Estimates only: a machine-learned model predicted what each named method would give, and no value below is a calculation or measurement. Some random noise has been added.

The complex binding energy (sum of the two neutral formation energies minus that of the neutral pair) for Ru on the Mo sublattice immediately neighbouring a single Mo adatom in ML MoSe2, according to ML-predicted HSE06, is 2.5 eV.
In the case of the As–Bi complex (As_F–Bi_Ca) in CaF2 (calcium fluoride) (Fm-3m), the pair binding energy (positive = bound) for neutral defects from ML-predicted HSE06 is 3.7 eV.
If you need the complex binding energy for neutral pair from neutral constituents (positive if bound) for F at an interstitial site adjacent to Zr at an interstitial site in CuAu-type InGaAs2 (an ordered alloy), ML-predicted HSE06 gives 1.6 eV.
ML-predicted HSE06 puts the E_bind (neutral defects, isolated defects minus complex) for a complex of Nb at the Mo position and a Na interstitial in 2H-molybdenum(IV) sulfide at 1.32 eV.
For a system consisting of an interstitial H atom paired with a Ti vacancy (H_i–V_Ti) in antiferrodistortive STO, the ML-predicted HSE06 pair binding energy (isolated defects minus complex) for neutral defects is about 4.6 eV.
For a system consisting of the manganese–vacancy complex (Mn_i–V_O) in ceria (CeO2), the ML-predicted HSE06 binding energy (positive if they attract) (between neutral defects) is about 1.9 eV.
When Si on Sb's site next to interstitial Li in zinc-blende GaSb (F-43m) is treated with ML-predicted HSE06, the complex binding energy (positive if bound) for neutral pair from neutral constituents is about 1.05 eV.
According to ML-predicted HSE06, the binding energy of the complex for neutral pair from neutral constituents (isolated defects minus complex) for Zn replacing Ga adjacent to F in an interstitial position in wurtzite gallium(III) nitride (P6_3mc) equals about 1.3 eV.
Using ML-predicted HSE06, we find that the complex binding energy (neutral defects, positive means attraction) for Au on Ti's site next to Cu on Ti's site in tetragonal SrTiO3 (I4/mcm) is 0.6 eV.
The value we adopt for the ML-predicted HSE06 complex binding energy (positive = bound) for neutral defects of interstitial Fe next to interstitial N in h-BN (P63/mmc) is 3.4 eV.
The ML-predicted HSE06 data give the defect-pair binding energy for the nearest-neighbour pair of a single As atom replacing Se and N at a site normally held by Se in ML WSe2 (remark: all defects neutral) as 1.0 eV.
The binding energy of the complex (positive if bound) for neutral pair from neutral constituents for a Ga–Cr defect pair (Ga$_\text{C}$–Cr$_\text{i}$) in diamond (carbon), according to ML-predicted HSE06, is about 5.48 eV.
Estimated binding energy of the complex (neutral defects, energy cost of separating the pair) for oxygen-site selenium adjacent to oxygen-site chlorine in zircon-type HfSiO₄ (ML-predicted HSE06): 0.05 eV.
